formula & space group & case & method & remark & result \\
\hline
neodymium oxyfluoride & R-3m & zirconium atom occupying a neodymium lattice site, in the growth limit that most favours this defect & ML-r2SCAN with HSE06 band edges & further charges may be stable & formation energy at the VBM for charge state -1 6.84 eV \\
InAs1−xPx (x = 0.6875)/Al0.25Ga0.75P0.25Sb0.75 heterojunction on a (110) In0.125Al0.875As substrate & - & - & ML-HSE06 + SOC & - & predicted energy gap of Al0.25Ga0.75P0.25Sb0.75 0.82 eV \\
Ca2Pd6Ho & P-4m2 & - & ML-r2SCAN & - & DOS at E_F 0.319 per eV per atom \\
SrPb2BiAuS5 & Cm & - & ML-r2SCAN & - & maximum shear piezoelectric coefficient d 55 pC/N \\
Cr2Sb3S & Pm & - & ML-r2SCAN & - & predicted fundamental gap including spin–orbit effects 0.00 eV \\
Mg2IrTcO6 & Pc & - & ML-r2SCAN & - & κ_min 1.61 W/(m·K) \\
HgSe/GaAs1−xPx (x = 0.875) heterojunction on a (001) InP substrate & - & - & ML-HSE06 + SOC & - & predicted energy gap of HgSe 0.259 eV \\
Na7LiC4O12 & P3m1 & - & ML-r2SCAN & - & cell volume per atom 11.3 Å³/atom \\
Ba8Na8LaMg & C2/m & - & ML-r2SCAN & - & C_abs/V of a small sphere in water (700–1350 nm) 7.98 μm²/μm³ \\
silver thioarsenate & Pmn2_1 & - & ML-HSE06 & - & predicted lowest direct bandgap 1.58 eV \\
Ca2NiRh3Ga4 & P-4m2 & - & ML-r2SCAN & - & magnetic moment per atom 0.001 Bohr magnetons per atom \\
CuPd(110) coating on monazite-type LaPO4(001) & - & - & ML-r2SCAN+rVV10 & this method failed a lab check & wetting angle θ 124 deg \\
Li2Y3Co3SnPd9 & P4/mmm & - & ML-r2SCAN & - & energy of the lowest-lying plasmon 11.0 eV \\
BaSn6Ag2 & P4/mmm & - & ML-r2SCAN & - & interband contribution to ε_2 at 5 eV 3.23 \\
CrMo2Si & P4_2/mmc & - & ML-r2SCAN & - & C33 428 GPa \\
CaLa5Te6 & Cm & - & ML-r2SCAN+rVV10 & - & solar-weighted absorptance of an optically thick sample 58.2 % \\